Estimates from a network trained on simulations for known or invented materials (not calculations):

an ML model of a dielectric-dependent hybrid with spin–orbit coupling run on NaTaO3–YSc0.5In0.5O3 heterointerface, pseudomorphic on Sr0.5Ca0.5Zr0.75Ti0.25O3(001) (remark: this method failed a lab check) finished: electron barrier from the first layer into the second = 2.4 eV
ML-r2SCAN+rVV10 with HSE06 band edges run on monolayer InSe on Ni(111) (remark: this method failed a lab check) finished: electron barrier = 0.4 eV